Estimates, from a fitted model

For each compound: ML-estimated static permittivity; ML-estimated bulk modulus [GPa]; ML-estimated band gap energy [eV]; ML-estimated total thermal conductivity [W/(cm K)]; ML-estimated volume per atom [Å³]
BAgS2 is 8, 79, 3.36, 0.0151, 16.6
Gd2IrNiO6 is 16, 180, 0.80, 0.0419, 11.7
F6Se is 3.6, 6.9, 6.77, 0.0147, 14.8
FeTeO4 is 16, 110, 2.28, 0.0500, 11.9
TiVPO6 is 14, 110, 1.68, 0.0436, 11.5
CoSnO3 (Pnma) is 13, 190, 2.36, 0.069, 11.0
Fe4Au2O9 is 15, 150, 1.48, 0.064, 11.2
Al0.45Ga1.55O3 is 11, 190, 5.28, 0.099, 10.2